{"formula": "Au(001) on TiO2-ended SrTiO3(001) (cubic perovskite structure)", "xc": "ML-r2SCAN+rVV10 with HSE06 band edges", "barrier height ΦBn [eV]": 0.7}
{"formula": "amorphous Ta0.65Si0.19Zr0.16O2.325", "xc": "ML-r2SCAN+rVV10", "remark": "a learned potential made the glass", "density [g/cc]": 6.3}